Approximate values from a learned model

CaLaHfCu<sub>3</sub>Sb<sub>4</sub> [I2<sub>1</sub>2<sub>1</sub>2<sub>1</sub>, No. 24] / ML-DFT-HSE06 / estimated band gap 0.45 eV
TiB on BP(001) / ML-DFT-r2SCAN / interface energy E<sub>int</sub> 1.65 J/m^2
Ba<sub>2</sub>IrO<sub>4</sub> [P2<sub>1</sub>/c, No. 14], neutral Vac<sub>Ba</sub>, in the barium-rich limit / ML-DFT-r2SCAN / E<sub>form</sub> 6.17 eV
amorphous Si72Al28 oxynitride with 37% N / an ML model of a learned potential / specific mass 2.70 g/cm^3